Surrogate-model predictions for possibly hypothetical materials (not first-principles results)

crystal, symmetry, method, total magnetic moment per atom [μB/atom]
TiSi3Tc5, "I4/mcm, #140", ML-r2SCAN, 0.00
FeRhSb2O8, Imm2, ML-r2SCANh, 0.00